Machine-learning estimates, not calculations

formula & functional & remark & work of separation [J/m²] \\
\hline
fcc Cu(111)/hexagonal Ru(0001) stack & estimated r2SCAN+rVV10 & - & 3.9 \\
hexagonal Ta$_{4}$AlC$_{3}$(0001)/hexagonal WB$_{2}$(0001) stack & estimated r2SCAN+rVV10 & - & 6.6 \\
orthorhombic YGe$_{3}$(010)/NaCl-type HoS(100) stack & estimated r2SCAN+rVV10 & - & 2.3 \\
Fm-3m Ir(100) on I41/amd Zr9S2(001) & estimated r2SCAN+rVV10 & - & 6.1 \\
hexagonal NbN(10$\bar{1}$2)/orthorhombic BaZnOS(010) stack & estimated r2SCAN+rVV10 & this method failed a lab check: work of separation & 1.3 \\
Fm-3m Cu(110) on Fm-3m SrCl2(111) & estimated r2SCAN+rVV10 & this method failed a lab check: work of separation & 0.5 \\
cubic VN(100)/tetragonal Ta$_{2}$Si(101) stack & estimated r2SCAN+rVV10 & - & 2.5 \\
polar orthorhombic hafnia-structured ZrO$_{2}$(100)/Mg(0001) interface & estimated r2SCAN+rVV10 & this method failed a lab check: a work of adhesion's change between two substrates & 1 \\